Rough figures, taken from calculations and perturbed at random

Calculations on C on Si's site next to C on Si's site in 3C-SiC with approximate HSE06 yield a binding energy of the complex formed via C_Si(0) + C_Si(0) + 2 h⁺ → C_Si–C_Si(+2) of 0.33 eV.

With approximate HSE06, we obtain for Al on Zr's site next to C on O's site in monoclinic ZrO2 [P21/c] a binding energy of the complex formed via Al_Zr(-1) + C_O(-2) → Al_Zr–C_O(-3) of 0.02 eV.

Calculations on the first-neighbour pair formed by Si at a site normally held by Hf and substitutional P on the Si site in HfSiO4 [I41/amd] with approximate HSE06 (remark: P_Si–Si_Hf(-4) may not be converged; the host may rearrange around P_Si–Si_Hf(-4)) yield an energy lowering upon pairing, P_Si(-2) + Si_Hf(-2) → P_Si–Si_Hf(-4) of 1.57 eV.

Calculations on C on B's site next to C on N's site in BN [F-43m] with approximate HSE06 yield a binding energy (positive if they attract) (between neutral defects) of 6.51 eV.